Surrogate-model predictions

PrOI(001) [P4/nmm] covered by HfGe2(010) [Cmcm] by estimated r2SCAN+rVV10 (remark: this method failed a lab check: work of separation) -> work of interfacial separation 0.32 J/m²
BP(100) [F-43m] covered by PrOI(001) [P4/nmm] by estimated r2SCAN+rVV10 -> work of interfacial separation 0.19 J/m²
Nb5Se4(100) [I4/m] covered by NbGe2(10-10) [P6222] by estimated r2SCAN+rVV10 -> work of interfacial separation 1.28 J/m²
BiTaO4(010) [Pnna] covered by WC(11-20) [P-6m2] by estimated r2SCAN+rVV10 (remark: this method failed a lab check: work of separation) -> work of interfacial separation 2.34 J/m²
Fm-3m ScSe(100) on I4/mmm La2BiO2(101) by estimated r2SCAN+rVV10 -> work of interfacial separation 1.19 J/m²
TlInS2(10-10) [P63/mmc] covered by Ag3Sn(001) [Pmmn] by estimated r2SCAN+rVV10 (remark: this method failed a lab check: work of separation) -> work of interfacial separation 0.55 J/m²
HfB12(110) [Fm-3m] covered by ZrTe(10-11) [P-6m2] by estimated r2SCAN+rVV10 -> work of interfacial separation 3.54 J/m²
ZrIr3(100) [Pm-3m] covered by ZrPtGe(100) [Pnma] by estimated r2SCAN+rVV10 -> work of interfacial separation 5.47 J/m²
TmOI(001) [P4/nmm] covered by ZnO(11-20) [P63mc] by estimated r2SCAN+rVV10 -> work of interfacial separation 0.46 J/m²
LiPb(10-11) [R-3m] covered by YRh2(100) [Fd-3m] by estimated r2SCAN+rVV10 -> work of interfacial separation 2.17 J/m²
ScRh3(111) [Pm-3m] covered by YCu5(10-10) [P6/mmm] by estimated r2SCAN+rVV10 -> work of interfacial separation 3.52 J/m²
V2C(010) [Pbcn] covered by Mo(111) [Im-3m] by estimated r2SCAN+rVV10 -> work of interfacial separation 5.18 J/m²
Ni5Ge3(110) [C2] covered by HfSi(210) [Pnma] by estimated r2SCAN+rVV10 -> work of interfacial separation 2.84 J/m²
Ge4As2Te7(0001) [R-3m] covered by Nb2GaC(0001) [P63/mmc] by estimated r2SCAN+rVV10 (remark: this method failed a lab check: work of separation) -> work of interfacial separation 2.3 J/m²
W(100) [Im-3m] covered by Ir4Si5(10-1) [P21/m] by estimated r2SCAN+rVV10 -> work of interfacial separation 4.6 J/m²
ScGe(010) [Cmcm] covered by LaRu2(111) [Fd-3m] by estimated r2SCAN+rVV10 -> work of interfacial separation 2.04 J/m²
P63/mcm Mn5Ge3(10-10) on Pm-3n W(110) by estimated r2SCAN+rVV10 -> work of interfacial separation 4.39 J/m²
CaF2(111) [Fm-3m] covered by Zn2V2O7(110) [C2/m] by estimated r2SCAN+rVV10 -> work of interfacial separation 0.71 J/m²
GaSb(111)A [F-43m] covered by ZrB2(0001) [P6/mmm] by estimated r2SCAN+rVV10 (remark: this method failed a lab check: work of separation) -> work of interfacial separation 2.72 J/m²
Sr(111) on Al-ended Nb2AlC(0001) (211 MAX structure) by estimated r2SCAN+rVV10 (remark: this method has passed no lab check, and failed one on pairs that react) -> work of separation (WoS) 1.72 J/m²
Fd-3m LaRu2(110) on Pnma CoB(210) by estimated r2SCAN+rVV10 -> work of interfacial separation 3.91 J/m²
VNi3(001) [I4/mmm] covered by MoO2(001) [P42/mnm] by estimated r2SCAN+rVV10 -> work of interfacial separation 3.91 J/m²
Ce(111)/aluminium diboride-structured YB2(10−11) interface by estimated r2SCAN+rVV10 (remark: this method has passed no lab check, and failed one on pairs that react) -> work of separation (WoS) 2.44 J/m²
LiGa(111) [Fd-3m] covered by Nb2GaC(0001) [P63/mmc] by estimated r2SCAN+rVV10 -> work of interfacial separation 2.28 J/m²
Pd(100) [Fm-3m] covered by Y4C5(010) [Pbam] by estimated r2SCAN+rVV10 -> work of interfacial separation 3.69 J/m²
MgSiN2(100) [Pna21] covered by CoSn(20-21) [P6/mmm] by estimated r2SCAN+rVV10 (remark: this method failed a lab check: work of separation) -> work of interfacial separation 1.44 J/m²
P41212 Ti5Si4(001) on P-3m1 BaMg2Bi2(10-11) by estimated r2SCAN+rVV10 (remark: this method failed a lab check: work of separation) -> work of interfacial separation 1.32 J/m²
CdSe(0001)A [P63mc] covered by ZnTe(111)B [F-43m] by estimated r2SCAN+rVV10 -> work of interfacial separation 1.26 J/m²
LaOF(100) [P4/nmm] covered by V3Sb(110) [Pm-3n] by estimated r2SCAN+rVV10 (remark: this method failed a lab check: work of separation) -> work of interfacial separation 2.12 J/m²
Nb3Ge(100) [Pm-3n] covered by PdHg(101) [P4/mmm] by estimated r2SCAN+rVV10 -> work of interfacial separation 2.8 J/m²
YNiSb(100) [F-43m] covered by LaMg3(111) [Fm-3m] by estimated r2SCAN+rVV10 (remark: this method failed a lab check: work of separation) -> work of interfacial separation 1.86 J/m²
GaAs(100) [F-43m] covered by KI(100) [Fm-3m] by estimated r2SCAN+rVV10 -> work of interfacial separation 0.27 J/m²